Neural-network predictions for possibly hypothetical materials (not calculations):

ML-DFT-r2SCAN gives Co4Ni3Cu [#187] a cohesion energy calculated with SO coupling of 4.49 eV per atom.